Machine-learning estimates, not calculations

{"formula": "baddeleyite-type hafnium(IV) oxide", "case": "nearest-neighbor Be_Hf–Sn_Hf pair", "xc": "ML-predicted HSE06", "binding energy (positive if they attract) (Be_Hf(+2) + Sn_Hf(0) → Be_Hf–Sn_Hf(+2)) [eV]": 0.38}
{"formula": "theta-aluminum(III) oxide", "case": "nearest-neighbor C_O–S_O pair", "xc": "estimated HSE06", "remark": "shallow levels aren't counted", "transition level below conduction band (+2/0) [eV]": 4.04}
{"formula": "rutile germanium(IV) oxide", "case": "migration of the Mn interstitial, q=+3", "xc": "estimated r2SCAN", "migration barrier [eV]": 0.86}
{"formula": "indium monophosphide", "case": "nearest-neighbor Ni_In–P_In pair", "xc": "estimated HSE06", "binding energy (positive if they attract) (Ni_In(-1) + P_In(+2) → Ni_In–P_In(+1)) [eV]": 0.57}
{"formula": "cubic yttrium sesquioxide", "sg": "Ia-3, No. 206", "case": "nearest-neighbor N_O–Na_i pair", "xc": "ML-HSE06", "remark": "shallow levels aren't counted", "transition level above valence band (+1/0) [eV]": 2.03}
{"formula": "orthorhombic yttrium(III) fluoride", "case": "migration of the Be interstitial, q=+2", "xc": "surrogate r2SCAN", "migration barrier [eV]": 0.86}
{"formula": "zinc-blende AlAs", "sg": "F-43m", "case": "Si on As's site next to interstitial F", "xc": "estimated HSE06", "binding energy (positive if they attract) (Si_As(-1) + F_i(+1) → Si_As–F_i(0)) [eV]": 1}
{"formula": "4H-SiC", "sg": "P63mc", "case": "Al on Si's site next to interstitial N", "xc": "ML-estimated HSE06", "binding energy (positive if they attract) (Al_Si(-1) + N_i(-1) → Al_Si–N_i(-2)) [eV]": -0.31}
{"formula": "gallium monoarsenide", "case": "nearest-neighbor Cu_Ga–F_As pair", "xc": "estimated HSE06", "remark": "shallow levels aren't counted", "transition level above valence band (0/-2) [eV]": 1.32}
{"formula": "monoclinic zirconium(IV) oxide", "case": "nearest-neighbor Na_Zr–Re_Zr pair", "xc": "ML-estimated HSE06", "binding energy (positive if they attract) (Na_Zr(-3) + Re_Zr(+1) → Na_Zr–Re_Zr(-2)) [eV]": 0.85}
{"formula": "zinc-blende GaP", "sg": "F-43m", "case": "Si on Ga's site next to Zr on Ga's site", "xc": "ML-estimated HSE06", "remark": "shallow levels aren't counted", "transition level above valence band (+2/+1) [eV]": 1.46}
{"formula": "ordered Hf0.5Zr0.5O2", "sg": "Pc, No. 7", "case": "nearest-neighbor C_O–Ti_Zr pair, modeled as an ordered alloy", "xc": "ML-HSE06", "remark": "shallow levels aren't counted", "transition level above valence band (+6/+4) [eV]": 2.33}
{"formula": "indium gallium zinc oxide", "sg": "P2/m, No. 10", "case": "nearest-neighbor Na_Ga–Na_Ga pair, modeled as an ordered alloy", "xc": "surrogate HSE06", "binding energy (positive if they attract) (Fermi level at mid-gap) [eV]": -0.67}
{"formula": "2H-moly disulfide", "case": "nearest-neighbor Cr_i–Cu_i pair", "xc": "surrogate HSE06", "binding energy (positive if they attract) (Cr_i(0) + Cu_i(0) → Cr_i–Cu_i(0)) [eV]": 0.88}
{"formula": "aluminium nitride", "case": "migration of the P interstitial, q=+1", "xc": "ML-HSE06", "migration barrier [eV]": 1.29}
{"formula": "elemental silicon", "case": "nearest-neighbor Cu_i–O_i pair", "xc": "estimated HSE06", "binding energy (positive if they attract) (between neutral defects) [eV]": 0.24}
{"formula": "β-trisilicon tetranitride", "case": "nearest-neighbor Hf_Si–Be_i pair", "xc": "estimated HSE06", "binding energy (positive if they attract) (Fermi level at mid-gap) [eV]": 0.46}
{"formula": "anatase titanium(IV) oxide", "sg": "I41/amd, No. 141", "case": "nearest-neighbor Br_O–Cl_i pair", "xc": "ML-HSE06", "remark": "shallow levels aren't counted", "transition level above valence band (+4/+2) [eV]": 0.95}
{"formula": "hcp cobalt metal", "case": "vacancy-mediated Cr diffusion on the Co sublattice", "xc": "estimated r2SCAN", "migration barrier [eV]": 0.77}
{"formula": "zinc monoxide", "case": "nearest-neighbor Re_Zn–Li_i pair", "xc": "ML-predicted HSE06", "binding energy (positive if they attract) (between neutral defects) [eV]": -0.44}
{"formula": "rhombohedral lithium metatantalate", "case": "migration of the Pd interstitial, q=+2", "xc": "ML-predicted r2SCAN", "migration barrier [eV]": 1.68}
{"formula": "bromellite (beryllium monoxide)", "case": "nearest-neighbor Ba_Be–C_i pair", "xc": "surrogate HSE06", "binding energy (positive if they attract) (between neutral defects) [eV]": 1.16}
{"formula": "h-boron nitride", "sg": "P63/mmc, No. 194", "case": "nearest-neighbor Na_B–Fe_i pair", "xc": "ML-HSE06", "binding energy (positive if they attract) (Na_B(-2) + Fe_i(0) → Na_B–Fe_i(-2)) [eV]": 1.68}
{"formula": "diamond-cubic carbon", "case": "vacancy-mediated As diffusion on the C sublattice, q=+1", "xc": "ML-estimated r2SCAN", "migration barrier [eV]": 8.66}
{"formula": "zinc-blende Si0.5Ge0.5", "case": "complex formed by Hf incorporated on the Si sublattice and a vanadium interstitial defect, modeled as an ordered alloy", "xc": "ML-HSE06", "binding energy (positive if they attract) (Hf_Si(0) + vanadium_i(+1) → Hf_Si–vanadium_i(+1)) [eV]": 0.4}
{"formula": "magnesium monoxide", "case": "nearest-neighbor Cr_i–H_i pair", "xc": "ML-predicted HSE06", "binding energy (positive if they attract) (Cr_i(+1) + H_i(-1) → Cr_i–H_i(0)) [eV]": 1.4}
{"formula": "germanium", "case": "nearest-neighbor F_Ge–Li_i pair", "xc": "estimated HSE06", "remark": "shallow levels aren't counted", "transition level above valence band (+2/+1) [eV]": 0.18}
{"formula": "monoclinic gallium sesquioxide", "case": "nearest-neighbor B_Ga–Te_O pair", "xc": "ML-predicted HSE06", "binding energy (positive if they attract) (between neutral defects) [eV]": 1.05}
{"formula": "hexagonal lanthanum sesquioxide", "sg": "P-3m1, No. 164", "case": "nearest-neighbor Ge_La–In_La pair", "xc": "ML-HSE06", "binding energy (positive if they attract) (Ge_La(-3) + In_La(-2) → Ge_La–In_La(-5)) [eV]": -0.15}
{"formula": "rutile tin(IV) oxide", "case": "nearest-neighbor Ca_Sn–F_O pair", "xc": "estimated HSE06", "binding energy (positive if they attract) (Ca_Sn(-2) + F_O(+1) → Ca_Sn–F_O(-1)) [eV]": 1.49}
{"formula": "tetragonal strontium titanium trioxide", "sg": "I4/mcm, No. 140", "case": "nearest-neighbor P_Ti–H_i pair", "xc": "ML-HSE06", "binding energy (positive if they attract) (Fermi level at mid-gap) [eV]": 0.17}
{"formula": "α-quartz silicon(IV) oxide", "case": "nearest-neighbor Al_Si–Be_Si pair", "xc": "surrogate HSE06", "remark": "shallow levels aren't counted", "transition level above valence band (0/-1) [eV]": 1.9}